# Estimates from a network trained on simulations for materials that may not exist (not simulated directly)

Task: estimate the ML-r²SCAN result for EuYF5 in C2/c.
Answer: predicted least direct gap slope with log volume -0.7 eV

Q: What does ML-r²SCAN give for Cs2CaNb2O7 in P-3, no. 147?
A: The predicted least direct gap slope with log volume is -0.4 eV.

Q: What does ML-r²SCAN give for Ca2Sn2Ge4N2O11 in Amm2, no. 38?
A: The predicted least direct gap slope with log volume is -4.9 eV.

Task: estimate the ML-r2SCAN+U result for Sr2FeGe2O7 in P21212.
Answer: predicted least direct gap slope with log volume 0.6 eV